Values estimated by a neural network for real and hypothetical materials:

When Ga$_2$AgNiY (P4/nmm, no. 129) is calculated with ML-r2SCAN meta-GGA, the ħω of the lowest plasmon is 13 eV.

When LiBiS2 (P3m1) is calculated with ML-r²SCAN+rVV10, the hole effective mass along [001] is 1.3 m_e.